Learned estimates of DFT results

Crystal	Space group	Functional	α at 589 nm (direct transitions only) [per μm]
C$_{16}$H$_{14}$Cl$_{4}$O$_{2}$	P$\bar{1}$	ML-r2SCAN+rVV10 shifted to the HSE06 gap	0
Sr$_{6}$Ba$_{3}$Te$_{3}$As$_{8}$S$_{2}$	P$\bar{1}$	ML-r2SCAN+rVV10 shifted to the HSE06 gap	13
C$_{14}$H$_{8}$I$_{2}$N$_{4}$	P2$_{1}$/c	ML-r2SCAN+rVV10 shifted to the HSE06 gap	0
PbLi$_{2}$GeSe$_{4}$	Cm	ML-r2SCAN shifted to the HSE06 gap	0